Predictions of a model fitted to DFT for materials that may not exist (not first-principles results).

ML-r2SCAN run on W5Si3 on Si(001), with segregated Sc finished: specific interface energy γi = 1.08 J m⁻²
ML-HSE06 with spin–orbit coupling run on SiGe (Ge content 75%)/SiGe (Ge content 96.875%) interface, (001) orientation, at the in-plane lattice constant of Si0.03Ge0.97 (remark: this method failed a lab check) finished: conduction band offset ΔEc (positive if lower in Si0.25Ge0.75) = 0.07 eV
ML-r²SCAN+rVV10 run on single-layer phosphorene on a graphite electrode finished: unrelaxed separation energy per unit area = 0.34 J m⁻²
ML-r2SCAN run on As2TeSe2 [C2/m], (001) surface finished: surface energy = 0.11 J m⁻²
ML-r²SCAN and r²SCAN+rVV10 run on Ti3GePd4Se4O8 [C2, No. 5] finished: ε(0) = 17.3
ML-r²SCAN+rVV10 with HSE06 band edges run on AgMg2AlTe4 [I-42m, No. 121], Al antisite on the Mg site (Al_Mg), in the growth environment that most promotes this defect (remark: further charges may be stable) finished: defect formation energy at mid-gap = 0.48 eV
ML-r2SCAN run on (11-20)-oriented Au6Ga surface [R-3, No. 148] finished: electron work function = 4.87 eV
an ML model of a learned potential run on melt-quenched amorphous Si0.68Al0.22Y0.07Sr0.03O1.153N0.448 finished: density ρ = 2.90 g cm⁻³
ML-r²SCAN+rVV10 run on amorphous Zn59Al41 oxide (remark: a learned potential made the glass) finished: formation energy = -2.32 eV/atom
ML-r²SCAN+U run on TiNb2Co2F15 [Imm2] finished: electron effective mass = 15.2 m₀
ML-r2SCAN run on Cu16Ge9Pd8 [R-3m, No. 166] finished: ħω_p = 4.78 eV
ML-r²SCAN+D4 run on TaVMn4 [Pmn2_1, No. 31] finished: formation energy per atom = -0.01 eV/atom
ML-r²SCAN+rVV10 run on melt-quenched amorphous Si0.59Ba0.31La0.1O1.213N0.285 (remark: a learned potential made the glass) finished: density ρ = 4.15 g cm⁻³
ML-r2SCAN run on RhTe3 [Cmm2] finished: electron-phonon resistivity at 300 K = 56 uOhm cm
ML-HSE06 run on Mn2Ga4O9 [C2/c, No. 15] finished: electronic dielectric constant = 4.25
ML-r²SCAN+rVV10 run on Ir(001) deposited on BN(110) (zinc blende structure) (remark: this method failed a lab check) finished: interface separation energy = 2.53 J m⁻²
ML-r²SCAN+rVV10 with HSE06 band edges run on I4/mmm Na2HgO2(001)/F-43m ZnSe(110) heterojunction finished: valence band offset ΔEv (positive if lower in ZnSe) = 1.10 eV
ML-r²SCAN and r²SCAN+rVV10 run on GeZnTe [Pnna, No. 52] finished: ε(0) = 14.3
ML-r2SCAN run on Nb2O5 [C2/m, No. 12] finished: ε(0) = 23.2
ML-DD-RSH-CAM run on ZnO [F-43m, No. 216], Cl substituting for O (Cl_O) (remark: further charges may be stable) finished: (+/0) level relative to the valence band maximum = 3.65 eV
ML-r2SCAN run on ordered SnAs0.2Sb0.8 [Immm, No. 71] finished: shear modulus G = 31.9 GPa
ML-LDA run on (10-11)-oriented Ga2HfWRh4 surface [R-3m, No. 166] finished: electron work function = 4.83 eV
ML-r²SCAN with HSE06's shift run on melt-quenched amorphous 69.7GeO2·23.6HfO2·2.6Bi2O3·4.1MgO (remark: a learned potential made the glass; this method failed a lab check) finished: estimated optical gap E_opt from Tauc extrapolation = 4.76 eV
ML-r²SCAN+rVV10 run on Sc10In3Sb3 [P-62m] finished: bulk elastic modulus = 78 GPa
ML-r2SCAN run on Ca5IrAl2 [I4/mmm, No. 139] finished: ħω_p = 2.93 eV
ML-r²SCAN and r²SCAN+rVV10 run on C6H3KBi2O4 [Cc, No. 9] finished: ε(0) = 9.3
an ML model of an optimally tuned hybrid with spin-orbit coupling run on V2SiS3 [Cc, No. 9] finished: estimated energy band gap = 0.83 eV
ML-r2SCAN run on a-SiO2/(Ti,Th)Ox/a-HfO2 (Ti:Th = 75:25 in the interlayer) (remark: a learned potential made the glass; this method failed a lab check; the HfO2 is largely crystalline) finished: Vth change = -0.137 V
ML-r2SCAN run on AgZnGa [I4mm, No. 107] finished: shear modulus G = 18.5 GPa
ML-r²SCAN with HSE06's shift run on melt-quenched amorphous Ag10Si56Se34 (remark: a learned potential made the glass; this method failed a lab check) finished: estimated optical gap E_opt from Tauc extrapolation = 1.20 eV
ML-r²SCAN+rVV10 run on Li4AsH [Cmc2_1, No. 36] finished: estimated energy band gap = 2.05 eV
ML-r²SCAN+rVV10 run on melt-quenched amorphous 43.4SiO2·42.3ZrO2·10.9La2O3·3.4B2O3 (remark: a learned potential made the glass) finished: tensile modulus = 88 GPa